Calculated results with some random noise added

Formula & Space group & System & Theory & Remark & Result \\
\hline
tetragonal SrTiO3 & - & Mg on Ti's site next to Nb on Ti's site & approximate HSE06 & sensitive to the host's soft mode; the perfect host can distort, which the reference lacks; the host may rearrange around Mg_Ti–Nb_Ti(+1) & +1/-1 ionization level above the VBM 0.94 eV \\
monoclinic HfO2 & P21/c & F_O-Si_Hf pair & approximate HSE06 & - & ε(+1/0) referenced to the valence band edge 4.76 eV \\
c-Si & - & single N atom replacing Si with a single S atom replacing Si as its nearest neighbour & approximate HSE06 & - & position of the +1/0 level above the VBM 1.3 eV \\
α-Al2O3 & - & substitutional Zn on the Al site and the Si-on-Al substitution on neighbouring sites & approximate HSE06 & some electrons of Si_Al–Zn_Al(-4) may be the host's own; Si_Al–Zn_Al(-4) may not be converged & -2/-4 level relative to the VBM 7.84 eV \\
low quartz (SiO2) & - & C on Si's site next to Ga on Si's site & approximate HSE06 & - & transition level above valence band (0/-1) 2.1 eV \\
beta-Ga2O3 & C2/m & N occupying one O site and substitutional In on the Ga site side by side & approximate HSE06 & - & ε(0/-1) − E_V 1.91 eV \\
monoclinic ZrO2 & P21/c & Mg at a site normally held by Zr immediately neighbouring substitutional Si on the Zr site & approximate HSE06 & the host may rearrange around Mg_Zr–Si_Zr(0) & energy of the 0/-2 transition above the valence band top 1.08 eV \\
cubic Sc2O3 & Ia-3 & complex of Al substituting for Sc and a N_O substitution & approximate HSE06 & - & E(+2/0) − E_VBM 2.19 eV \\
hafnon (HfSiO4) & - & nearest-neighbour pair of the La-on-Hf substitution and a single La atom replacing Hf & approximate HSE06 & - & thermodynamic -1/-2 level above the valence band 0.97 eV \\
wurtzite AlN & P63mc & Mg on Al's site next to a vacancy of N & approximate HSE06 & - & thermodynamic -1/-2 level above the valence band 5.43 eV \\
4H-SiC & - & Ge_Si-V_Si complex & approximate HSE06 & Ge_Si–v_Si can rearrange into a lower defect & (-2/-3) level measured from the valence band maximum 2.31 eV \\
InGaZnO4 & P2/m & Li on Zn's site next to Zn on Ga's site, an ordered alloy & approximate HSE06 & - & ε(+1/0) − E_V 0 eV \\